# Neural-network predictions (not simulated directly)

Calculations on the O self-interstitial in ZnCoP2O7 [C2] with ML-hybrid DFT (HSE06) (remark: further charges may be stable) yield a transition level ε(0/-) measured from the VBM of 2.0 eV.
With ML-DFT (r2SCAN), we obtain for KCuHfSe3 [Cmcm] a predicted band gap of 0.7 eV.
With ML-r²SCAN+rVV10, we obtain for a-GeAsSbTe (atomic ratio Ge:As:Sb:Te = 37:7:10:46) (remark: a learned potential made the glass) a density of 5.5 g/cm³.
With ML-r²SCAN+rVV10, we obtain for Si2SF6 [P21/m] a heat of formation of -2.9 eV/atom.